Values estimated by a neural network for possibly hypothetical materials (not simulated directly)

At the ML-r2SCAN+rVV10 level, CaGa4Se7 in Pmn21 shows a hole effective mass of 1.52 m_e.
At the ML-DFT-HSE06 level, F on Te's site in LaAgTe2 in P3m1 (remark: further charges may be stable) shows an ε(0/+) − E_v of 1.56 eV.
According to ML-r2SCAN with HSE06 band edges, ScAs on a 4H-SiC(000-1) substrate (remark: this method failed a lab check) has an E_c − E_F at the interface of 2.25 eV.
At the ML-DFT-r2SCAN level, lithium zinc germanate in Pmn21 shows a static ε_r of 6.7.
According to ML-DFT-r2SCAN, scandium niobate in C2/c has a hole effective mass of 2.18 m_e.
According to ML-DFT-r2SCAN, Cu6RhSr2Zn in C2/m has a heat of formation of -0.10 eV atom⁻¹.
According to ML-DFT-r2SCAN, the (001) surface plane of CoLi3O7Si2 in P21 has an ionization energy of 6.12 eV.
According to ML-RPBE, the (001) surface plane of Au2Ge3Pt2ScSi3W in P4mm has a ΔE_H (RPBE) of -0.06 eV.
At the ML-DFT-r2SCAN level, TiPt8 on a ZnTe(001) substrate shows an interface energy E_int of 0.71 J m⁻².
At the ML-HSE06, on the structure from r2SCAN+U level, CsTaWO6 in P4122 shows a high-frequency dielectric constant (HSE06) of 4.25.
According to ML-RPBE, the (310) surface plane of In2Pt3Se2 in I213 has a ΔE_N (RPBE) of 1.28 eV.
At the ML-r2SCAN+rVV10 with HSE06 band edges level, a Cd_Sn center in cadmium tin phosphide in Pna21 (remark: further charges may be stable) shows an ε(−/0) − E_v of 0.11 eV.
At the ML-DFT-HSE06 level, Fe3In2N2Ni3 in R-3m shows an estimated VBM–CBM gap of 0.00 eV.
According to ML-r2SCAN+rVV10, CrHgI6Rb2 in Fm-3m has a heat of formation of -0.94 eV atom⁻¹.
According to ML-HSE06 + spin-orbit coupling, ZnSe/In0.875Al0.125P on AlAs(001) (remark: this method failed a lab check) has a barrier height for holes going from ZnSe to In0.875Al0.125P of -0.46 eV.
According to ML-DFT-r2SCAN, Mg3O6W in P21/c has an electronic part of the relative permittivity (ε_el) of 4.05.
At the ML-r2SCAN+rVV10 level, BaIn2Te4 in Cccm (remark: without LO-TO splitting) shows a highest-frequency Γ mode without LO–TO splitting of 191 cm-1.
According to ML-r2SCAN+rVV10 with HSE06 band edges, the Rb2PtC2(11-20) (P-3m1)/TaON(11-1) (P21/c) interface has a barrier height for holes going from Rb2PtC2 to TaON of 2.29 eV.
At the ML-r2SCAN+rVV10 level, amorphous Ta38Hf25Fe18Te19 oxide (remark: a learned potential made the glass) shows a formation energy of -2.72 eV atom⁻¹.
At the ML-DFT-r2SCAN level, the (10-11) surface plane of HNi3Si in R-3c shows a vacuum work function of 4.76 eV.
At the ML-DFT-r2SCAN level, amorphous SiO2/HfO2 with an oxide layer of 75% Te and 25% Tc (remark: a learned potential made the glass; this method failed a lab check; the HfO2 is largely crystalline) shows a threshold voltage shift of -0.667 V.
At the ML-r2SCAN+rVV10 level, the Ba(110)/MgGa2O4(001) (spinel type) interface (remark: this method failed a lab check) shows an interface separation energy of 1.05 J m⁻².
At the ML-DFT-HSE06 level, CaCd2F6 in P42/mnm shows an electronic part of the relative permittivity (ε_el) of 2.16.
According to ML-r2SCAN+U+rVV10, the (010) surface plane of zinc metagermanate in C2/m has an ionization energy of 7.16 eV.